Surrogate-model predictions

## MgBr2 (0001) (P-3m1) with an InSe (0001) (P63/mmc) overlayer
ML-predicted r2SCAN+rVV10 results
work of separation: 0.17 J/m2

## SnSe (100) (Pnma) with a TiSe (10-10) (P63/mmc) overlayer
ML-predicted r2SCAN+rVV10 results
remark: this method failed a lab check: work of separation
work of separation: 0.29 J/m2